Machine-learning estimates, not calculations

tetragonal TiSrO3 in I4/mcm, no. 140, Na_Ti-Fe_Ti complex; estimated HSE06; complex binding energy for Fe_Ti′ + Na_Ti′ ⇌ (Fe_Ti-Na_Ti)′′ (positive if bound): 0.12 eV
diamond cubic Si in Fd-3m, Au on Si's site next to Au on Si's site; estimated HSE06; complex binding energy for neutral defects (positive if bound): 1.57 eV
corundum (Al2O3), O_i-C_O complex; ML-predicted HSE06 (remark: shallow levels aren't counted); (-1/0) thermodynamic transition level above the valence band edge: 4.85 eV
zinc-blende GaAs in F-43m, no. 216, O_As-O_As complex; ML-predicted HSE06; complex binding energy for E_F = E_v + E_g/2 (positive if bound): 0.56 eV
BeO in P63mc, Ge migration by the vacancy mechanism, wurtzite, on Be's site, paired with a vacancy of Be, charge 0; surrogate HSE06; migration barrier: 2.4 eV
diamond-cubic Ge in Fd-3m, no. 227, Be_i-C_Ge complex; estimated HSE06; complex binding energy for neutral defects (positive if bound): 0.95 eV
ZrO2 in P21/c, no. 14, migration of the Cr interstitial, monoclinic, 1+ charge state; ML-estimated r2SCAN; migration barrier: 2.64 eV
cubic Y2O3, S_O-Al_Y complex; ML-estimated HSE06 (remark: shallow levels aren't counted); (+4/+5) thermodynamic transition level below the conduction band edge: 5.63 eV
bixbyite Sc2O3, N_i-W_Sc complex; ML-HSE06 (remark: shallow levels aren't counted); (+1/+2) thermodynamic transition level above the valence band edge: 2.56 eV
InGaZnO4 in P2/m, Cd on Ga's site next to Lu on In's site, an ordered alloy; ML-predicted HSE06; complex binding energy for Cd_Ga× + Lu_In× ⇌ (Cd_Ga-Lu_In)× (positive if bound): 0.09 eV
beta-Si3N4, Mg_Si-Br_N complex; ML-HSE06 (remark: shallow levels aren't counted); (-2/0) thermodynamic transition level above the valence band edge: 4.49 eV
alpha-quartz SiO2 in P3221, no. 154, K_i-Nb_Si complex; ML-estimated HSE06 (remark: shallow levels aren't counted); (0/+1) thermodynamic transition level above the valence band edge: 4.72 eV